Estimates, from a fitted model

# ML-estimated forbidden gap [eV]; ML-estimated volume per atom [Å³]
VGeIr is 0.9 16.0
Ga0.9Al0.1N is 3.5 11.4
BiLiSO is 1.4 17.3
Rh0.25Co0.75Sb3 is 0.20 23
Na0.6Li2.4N is 2.0 12.6
Cs1.84Rb0.16HgO2 is 3.2 28
TiCsO2 is 2.1 18.6
CsAg2TeSe0.6S5.4 is 2.0 27
Sr1.95Ca0.05NiWO6 is 3.2 12.2
CoNb6Rb2Br18 is 0.9 28
LaSi0.96Bi0.04Te is 0.50 28
Al0.1In0.9Te is 0.62 31
Zn3As1.6Sb0.4 is 0.65 21
RbYCdSe3 is 2.5 30
Cu2LuO4 is 1.1 10.7
Ge0.91Sn0.09 is 0.49 24